Machine-learning estimates for possibly hypothetical materials (not simulated directly):

We ran ML-r2SCAN with HSE06 band edges on GdSi2 on 6H-SiC(0001) (remark: this method failed a lab check; 4f levels left out) and found that its Schottky barrier height for electrons is 0.81 eV. When SiGe(110) with a LaPb₃ overlayer is calculated with ML-r2SCAN with HSE06 band edges (remark: this method failed a lab check), the Schottky barrier height for electrons is 0.73 eV. When Ge(111) with a PdPb₂ overlayer is calculated with ML-r2SCAN with HSE06 band edges (remark: this method failed a lab check), the Schottky barrier height for electrons is 0.66 eV. We ran ML-r2SCAN with HSE06 band edges on ZrAg on AlP(001) (remark: this method failed a lab check) and found that its Schottky barrier height for electrons is 0.42 eV. We ran ML-r2SCAN with HSE06 band edges on AlAs(110) with a Ni₂In overlayer (remark: this method failed a lab check) and found that its Schottky barrier height for electrons is 0.92 eV. When BAs(001) with a LaNi₃ overlayer is calculated with ML-r2SCAN with HSE06 band edges (remark: this method failed a lab check), the Schottky barrier height for electrons is 1.19 eV. When Eu on AlN(10-10) is calculated with ML-r2SCAN with HSE06 band edges (remark: this method failed a lab check), the Schottky barrier height for electrons is 2.52 eV. When CdZnTe₂(110) with an Au₃Cu overlayer is calculated with ML-r2SCAN with HSE06 band edges (remark: this method failed a lab check), the Schottky barrier height for electrons is 0.70 eV. When F-terminated diamond(110) with a RhSn₂ overlayer is calculated with ML-r2SCAN with HSE06 band edges (remark: this method failed a lab check), the Schottky barrier height for electrons is 0.77 eV. When AlGaAs₂(110) with a Ti₂Pd overlayer is calculated with ML-r2SCAN with HSE06 band edges (remark: this method failed a lab check), the Schottky barrier height for electrons is 0.71 eV. We ran ML-r2SCAN with HSE06 band edges on YAu on diamond(001) (remark: this method failed a lab check) and found that its Schottky barrier height for electrons is 4.48 eV. We ran ML-r2SCAN with HSE06 band edges on GaN(101̄0) with a TiOs overlayer (remark: this method failed a lab check) and found that its Schottky barrier height for electrons is 0.59 eV.